Wherever a method is named below, the value is a machine-learned estimate of what it would give, not a calculation or measurement. Some random noise has been added.

Within the estimated DFT (r2SCAN) approximation, the segregation energy (best interface site versus semiconductor bulk, negative values favour pile-up) for Ti₃Rh₅ (relaxed from COD 1523696) on germanium (100) with a single P atom replacing Ge at the interface (remark: an idealized interface) takes the value -1.58 eV.
Using estimated DFT (r2SCAN), we find that the interface segregation energy for the Zr₅Ge₃ (Mn5Si3 type)/SiGe (100) heterointerface hosting C on a host lattice site (remark: an idealized interface) is about -1.9 eV.
The estimated DFT (r2SCAN) prediction for the segregation energy (energy change on moving the dopant from inside the semiconductor to its most stable interface site) of the H_i defect at the a-SiO₁.₂₂N₀.₅₂/silicon (100) interface (remark: an idealized interface; a learned potential made the glass) is -2.0 eV.
Going by estimated DFT (r2SCAN), the segregation energy (dopant energy at the best interface site minus that inside the semiconductor) for an interface between a-HfO₂ and silicon (100) containing an interstitial Ru atom (remark: an idealized interface; a learned potential made the glass) should be -0.4 eV.
Estimated pairing energy (isolated defects minus complex) for neutral defects for Cu on Ge's site next to interstitial vanadium in diamond-cubic Ge (Fd-3m) (estimated hybrid DFT (HSE06)): about 2.48 eV.
In estimated hybrid DFT (HSE06), the association energy (neutral defects, > 0 is attractive) associated with an O-site vacancy neighboring Ti-site Sn in anatase titanium(IV) oxide is 0.35 eV.
Question: For substitutional Be on the Ge site at the junction of gold and germanium (110) (remark: an idealized interface), what is the energy of segregation (dopant at the optimal interface site minus dopant in the semiconductor) in estimated DFT (r2SCAN)? Answer: -1.10 eV.
The estimated hybrid DFT (HSE06) data give the binding energy (positive if they attract) (between neutral defects) for the H-H pair (H_{N}–H_{N}) in zinc-blende BN as 0.6 eV.
Within estimated DFT (r2SCAN), the segregation energy for the zirconium disilicide (C49)/germanium (110) interface with Ta at an interstitial site (remark: an idealized interface) comes to -2.84 eV.
The entry for platinum (111) on zirconia (210) (polar orthorhombic hafnia structure) with an amount of Si equivalent to 0.44 ML trapped beneath the film (remark: not checked against measurements) records the estimated DFT (r2SCAN) work of separation (relaxed, with the impurity staying on whichever surface gives the lower energy) as about 1.47 J/m².
The estimated hybrid DFT (HSE06) binding energy of the complex for neutral defects (positive means attraction) for a Ru interstitial defect next to a S interstitial defect in alpha-Al2O3 is 3.7 eV.
Property: minimum segregation energy (interface minus semiconductor interior, at the most favourable site); system: interstitial Zn where lanthanum monosilicide meets germanium (110) (remark: an idealized interface); estimated DFT (r2SCAN) value: about -2.4 eV.
The estimated hybrid DFT (HSE06) value of the interstitial binding energy (relative to the existing neutral cluster and a distant neutral interstitial, positive if bound) for an interstitial N atom bound to a vacancy decorated with one Se on adjacent substitutional sites in silicon-I is about 4.1 eV.
The estimated DFT (r2SCAN) prediction for the segregation energy per dopant atom of one Cl atom in an interstitial position at the junction of diyttrium carbide and silicon (100) (remark: an idealized interface) is -6.92 eV.
With estimated hybrid DFT (HSE06), the binding energy (positive if they attract) (between neutral defects) for a nearest-neighbor Al(i)–Zr(Si) pair in zinc-blende SiGe (atomically ordered alloy) is 3.4 eV.
